# Learned estimates of DFT results for possibly hypothetical materials

With ML-r²SCAN+rVV10, we obtain for orthorhombic ScAlN₂(100) [wurtzite (11-20)] with a hexagonal Re(0001) overlayer, lattice match 2 (remark: this method failed a lab check) a work of separation of 2.7 J/m². Calculations on rhombohedral LiIrF₆ (space group R3̄) with ML-DFT-r2SCAN yield a bulk modulus of 22 GPa. With ML-r²SCAN+rVV10 with HSE06 band edges, we obtain for Fm-3m TiN(100) on I-42d ZnSnSb2(110) (remark: this method failed a lab check) an electron barrier of 0.5 eV. Calculations on the rutile-type IrO₂(110)/cubic CaF₂(111) interface with ML-r²SCAN+rVV10 with HSE06 band edges (remark: this method failed a lab check) yield an electron barrier of 4.6 eV. Calculations on triclinic CaSO₄ (space group P1̄) with ML-DFT-r2SCAN yield a formation energy of -2.3 eV/atom. With ML-r²SCAN+U, we obtain for MnSi(BO3)2 (space group R-3) (at 300 K) an isotopically pure lattice thermal conductivity of 15 W/(m K). With ML-r²SCAN+rVV10, we obtain for amorphous Nb48Ti30La22 oxide (remark: a learned potential made the glass) a density of 4.9 g/cm³. With ML-r²SCAN with HSE06 band edges, we obtain for a magnesium-on-titanium antisite defect in rhombohedral MgTiO₃ (space group R3̄) (remark: further charges may be stable) a transition level above valence band (0/-1) of 1.3 eV.